# Approximate values from a learned model for possibly hypothetical materials (not simulated directly)

With ML-r2SCAN+rVV10, we obtain for a neutral Se vacancy in triclinic PdTl2As2Se5 (P-1) (μ_Se at the Se-rich limit) an E_f of 1.06 eV. With ML-r2SCAN meta-GGA, we obtain for a neutral Ni vacancy in Ti3CNi2 (Immm) (Ni-rich) an E_f of 1.71 eV. With ML-r2SCAN+rVV10, we obtain for a neutral Lu vacancy in cubic Hg2Cd2Lu2S7 (Fd-3m) (μ_Lu at the Lu-rich limit) an E_f of 8.78 eV. Calculations on a neutral Sr vacancy in Sr12Sb2P4O3 (I4mm) (Sr-rich) with ML-r2SCAN+rVV10 yield an E_f of 3.01 eV. With ML-r2SCAN meta-GGA, we obtain for a neutral Sc vacancy in orthorhombic V3Sc3Br6O2F4 (Pmm2) (μ_Sc at the Sc-rich limit) an E_f of 4.90 eV. Calculations on a neutral Ag vacancy in triclinic BiAg3S4 (P-1) (μ_Ag at the Ag-rich limit) with ML-r2SCAN+rVV10 yield an E_f of 0.70 eV. With ML-r2SCAN meta-GGA, we obtain for a neutral In vacancy in tetragonal InGe3 (P-4m2) (μ_In at the In-rich limit) an E_f of 1.67 eV. Calculations on a neutral Cu vacancy in tetragonal FeCu2Si2Ni4 (P4/mmm) (μ_Cu at the Cu-rich limit) with ML-r2SCAN meta-GGA yield an E_f of 0.78 eV. With ML-r2SCAN meta-GGA, we obtain for a neutral Zr vacancy in cubic MnIrZr (F-43m) (μ_Zr at the Zr-rich limit) an E_f of 3.26 eV. Calculations on a neutral B vacancy in tetragonal Ca2SiCu3B4 (P-4m2) (μ_B at the B-rich limit) with ML-r2SCAN meta-GGA yield an E_f of 0.95 eV. With ML-r2SCAN meta-GGA, we obtain for a neutral Au vacancy in BaLaAu (I4mm) (Au-rich) an E_f of 1.77 eV. With ML-r2SCAN meta-GGA, we obtain for a neutral O vacancy in cubic Ru4Tl4O13 (F-43m) (μ_O at the O-rich limit) an E_f of 0.64 eV. With ML-GGA-PBEsol, we obtain for a neutral Rh vacancy in trigonal Pd12Rh13Si16 (P3m1) (μ_Rh at the Rh-rich limit) an E_f of 0.96 eV. Calculations on a neutral C vacancy in monoclinic Cu2Zr3Hf14C13 (C2/m) (μ_C at the C-rich limit) with ML-r2SCAN meta-GGA yield an E_f of 2.01 eV. With ML-HSE06+D3, we obtain for a neutral S vacancy in trigonal Mo2SeS3 (P3m1) (μ_S at the S-rich limit) an E_f of 3.20 eV. With ML-r2SCAN+rVV10, we obtain for a neutral Te vacancy in Sc2TeSe2 (Immm) (Te-rich) an E_f of 3.35 eV. With ML-r2SCAN meta-GGA, we obtain for a neutral N vacancy in NaZr35Mo3N40 (P2) (N-rich) an E_f of 0.91 eV. Calculations on a neutral O vacancy in tetragonal V6Be5Ta3O18 (P4bm) (μ_O at the O-rich limit) with ML-r2SCAN meta-GGA yield an E_f of 5.86 eV. Calculations on a neutral O vacancy in monoclinic YCa2SbO6 (C2/m) (μ_O at the O-rich limit) with ML-r2SCAN meta-GGA yield an E_f of 4.66 eV. Calculations on a neutral Ni vacancy in Ga2Ni2AlAs (I-42d) (Ni-rich) with ML-r2SCAN meta-GGA yield an E_f of 1.20 eV. Calculations on a neutral O vacancy in tetragonal silver vanadium trioxide (P43212) (μ_O at the O-rich limit) with ML-r2SCAN meta-GGA yield an E_f of 3.11 eV. Calculations on a neutral Se vacancy in tetragonal In2PdSiSe6 (I41/amd) (μ_Se at the Se-rich limit) with ML-r2SCAN+rVV10 yield an E_f of 1.89 eV. Calculations on a neutral O vacancy in monoclinic lithium triniobate (P21/c) (μ_O at the O-rich limit) with ML-r2SCAN meta-GGA yield an E_f of 5.43 eV. With ML-r2SCAN meta-GGA, we obtain for a neutral Hf vacancy in monoclinic HfLaO3F (Cc) (μ_Hf at the Hf-rich limit) an E_f of 15.52 eV. With ML-r2SCAN+rVV10, we obtain for a neutral O vacancy in rhombohedral Fe12Na12Te7SeO48 (R-3) (μ_O at the O-rich limit) an E_f of 2.25 eV. With ML-r2SCAN+rVV10, we obtain for a neutral Pt vacancy in trigonal platinum(IV) sulfide (P-3m1) (μ_Pt at the Pt-rich limit) an E_f of 4.14 eV. With ML-r2SCAN meta-GGA, we obtain for a neutral S vacancy in hexagonal Nb3IrS6 (P6322) (μ_S at the S-rich limit) an E_f of 3.46 eV. With ML-r2SCAN meta-GGA, we obtain for a neutral O vacancy in SbO (R-3m) (O-rich) an E_f of 2.75 eV. With ML-r2SCAN meta-GGA, we obtain for a neutral La vacancy in tetragonal In4La (I4/mmm) (μ_La at the La-rich limit) an E_f of 2.17 eV. Calculations on a neutral O vacancy in trigonal MoULaO6 (P-31c) (μ_O at the O-rich limit) with ML-r2SCAN+U yield an E_f of 5.19 eV. Calculations on a neutral Sc vacancy in tetragonal AuRu2Sc3 (P4/mmm) (μ_Sc at the Sc-rich limit) with ML-r2SCAN meta-GGA yield an E_f of 3.63 eV. Calculations on a neutral Zn vacancy in ZnSe2 (Pa-3) (Zn-rich) with ML-r2SCAN+rVV10 yield an E_f of 1.80 eV.